Machine-learning estimates for materials that may not exist (not simulated directly).

Within ML-DFT (PBEsol), Mg₁₂RhIn₃ (P2₁2₁2₁) is found to have a phonon-limited resistivity at 300 K of 22.3 μΩ cm.
Within ML-r2SCAN meta-GGA, La2GaGe3 (Fmmm) is found to have a phonon-limited resistivity at 300 K of 55 μΩ cm.
GeGa₂ (I4/mmm) was studied in ML-r2SCAN meta-GGA, where its phonon-limited resistivity at 300 K equals 11.3 μΩ cm.
Y₃Ga₂Pd₄Pt₉ (C2/c) was studied in ML-r2SCAN meta-GGA, where its phonon-limited resistivity at 300 K equals 44.1 μΩ cm.
ORu7 (P63/m) was studied in ML-r2SCAN meta-GGA, where its phonon-limited resistivity at 300 K equals 19.8 μΩ cm.
Within ML-PBEsol + SOC, Zn₃Al₂ (P4/mbm) is found to have a phonon-limited resistivity at 300 K of 6.3 μΩ cm.
PdGa₂ (Fm3̄m) was studied in ML-r2SCAN meta-GGA, where its phonon-limited resistivity at 300 K equals 11.2 μΩ cm.
Within ML-PBEsol + SOC, CsNi₄As₂ (R3̄m) is found to have a phonon-limited resistivity at 300 K of 25.8 μΩ cm.
Hf3O4 (P2/m) was studied in ML-r2SCAN meta-GGA, where its phonon-limited resistivity at 300 K equals 39.4 μΩ cm.
Within ML-r2SCAN meta-GGA, Sc₃ZrH₄S₂ (P3m1) is found to have a phonon-limited resistivity at 300 K of 33.1 μΩ cm.
Ti₄Si (P1̄) was studied in ML-r2SCAN meta-GGA, where its phonon-limited resistivity at 300 K equals 165 μΩ cm.
Rh₂B (Pnma) was studied in ML-r2SCAN meta-GGA, where its phonon-limited resistivity at 300 K equals 62 μΩ cm.
Within ML-r2SCAN meta-GGA, SrZr₁₃P₈N₆ (Pm) is found to have a phonon-limited resistivity at 300 K of 66 μΩ cm.
Within ML-PBEsol + SOC, BaAg₆As₂ (P4/mmm) is found to have a phonon-limited resistivity at 300 K of 22.4 μΩ cm.
Within ML-r2SCAN meta-GGA, HfRuGe (P6̄2m) is found to have a phonon-limited resistivity at 300 K of 58 μΩ cm.
Within ML-r2SCAN meta-GGA, Ti₄Zn₂In₃ (C2/m) is found to have a phonon-limited resistivity at 300 K of 77 μΩ cm.
Y₁₀Zr₄WN₁₆ (Fd3̄m) was studied in ML-r2SCAN meta-GGA, where its phonon-limited resistivity at 300 K equals 66 μΩ cm.
Within ML-DFT (PBEsol), TaCr₉Ga₁₂Mo₂ (P6̄m2) is found to have a phonon-limited resistivity at 300 K of 103 μΩ cm.
Within ML-r2SCAN meta-GGA, Li₃Co₇P₄ (P4/nmm) is found to have a phonon-limited resistivity at 300 K of 34.1 μΩ cm.
Ba₂Ag₂B₄Pt₃ (Pm3̄) was studied in ML-r2SCAN meta-GGA, where its phonon-limited resistivity at 300 K equals 50 μΩ cm.
Within ML-r2SCAN meta-GGA, LaZn₂Ge₂ (I4/mmm) is found to have a phonon-limited resistivity at 300 K of 28.5 μΩ cm.
AlGa₇Sn₂₄Pd₁₆ (Pcca) was studied in ML-r2SCAN meta-GGA, where its phonon-limited resistivity at 300 K equals 36.0 μΩ cm.
V15Au (Pmmm) was studied in ML-r2SCAN meta-GGA, where its phonon-limited resistivity at 300 K equals 50 μΩ cm.
Within ML-DFT (PBEsol), Ga₅BiP₄ (Pmn2₁) is found to have a phonon-limited resistivity at 300 K of 31.9 μΩ cm.
Within ML-r2SCAN meta-GGA, LiCa₂In (Fm3̄m) is found to have a phonon-limited resistivity at 300 K of 51 μΩ cm.
V₄CuSi₈Ir₃ (P4/nmm) was studied in ML-r2SCAN meta-GGA, where its phonon-limited resistivity at 300 K equals 42.5 μΩ cm.
NaCuCoO4 (P2/m) was studied in ML-DFT (PBEsol), where its phonon-limited resistivity at 300 K equals 39.6 μΩ cm.
Within ML-r2SCAN meta-GGA, ScTi₆NbN₈ (Cmc2₁) is found to have a phonon-limited resistivity at 300 K of 37.8 μΩ cm.
MgPtSn₂ (P3m1) was studied in ML-r2SCAN meta-GGA, where its phonon-limited resistivity at 300 K equals 22.2 μΩ cm.
Hf₃Sb₂O (C2/m) was studied in ML-r2SCAN meta-GGA, where its phonon-limited resistivity at 300 K equals 74 μΩ cm.
Within ML-DFT (PBEsol), K3BeP (P4/nmm) is found to have a phonon-limited resistivity at 300 K of 15.8 μΩ cm.
Ni₇Ag (Pmmm) was studied in ML-r2SCAN meta-GGA, where its phonon-limited resistivity at 300 K equals 3.79 μΩ cm.